Estimated by a model fitted to DFT

crystal; symmetry; system; theory; remark; result
tetragonal TiSrO3; I4/mcm; interstitial germanium diffusion, q=+2; ML-predicted r2SCAN; -; migration barrier 0.98 eV
alpha-CaF2; -; Be_Ca-Na_Ca complex; ML-estimated HSE06; shallow levels aren't counted; charge-state transition level (0/1+) referenced to the VBM 1.21 eV
InGaZnO4; P2/m; Ta on In's site next to a vacancy of O, an ordered alloy; ML-estimated HSE06; -; E_bind (Fermi energy at mid-gap, isolated defects minus complex) -1 eV
HfSiO4; I4_1/amd; Y_Si-Zn_Hf complex; surrogate HSE06; -; E_bind ((Y_Si–Zn_Hf)^{1+} formed from Y_Si^{1+} + Zn_Hf^{0}, isolated defects minus complex) 1.66 eV
rocksalt ZrN; Fm-3m; zirconium-vacancy-assisted migration of zirconium-site rhenium; estimated r2SCAN; -; migration barrier 4.13 eV
monoclinic HfO2; -; Li_Hf-V_Hf complex; surrogate HSE06; -; E_bind (Fermi energy at the conduction band edge, isolated defects minus complex) -1.6 eV
cubic BAs; F-43m; Lu on B's site next to interstitial H; ML-predicted HSE06; -; E_bind (Fermi energy at mid-gap, isolated defects minus complex) 0.47 eV
alpha-quartz SiO2; -; As_Si-B_Si complex; estimated HSE06; shallow levels aren't counted; charge-state transition level (2−/0) referenced to the VBM 5.4 eV